Estimates, from a fitted model

Columns: ML-estimated C11 [GPa]; ML-estimated Young's modulus [gigapascals]
Mn3SiGe, 246, 207
CdH2, 46.8, 37.7
MnGaAu2, 118, 63
K3Rb3ZnCl8, 33.0, 21.4
NiPdCo, 257, 188
ZnLiF3, 136, 97
cubic Mo3Sn5.69Ta1.31 (space group Im-3m, no. 229), 219, 175
TaC0.282N0.658, 644, 491
Ti0.63V0.37, 145, 81
manganese(IV) fluoride, 54, 42.2
Zn5TlP, 89, 62
Ga0.44Ni3.56, 268, 211
Cu2SnCr, 119, 88
PtClF, 81, 37.3
Cd2Ge, 90, 66
Pt0.032Al0.768Ni6.32W0.88, 288, 244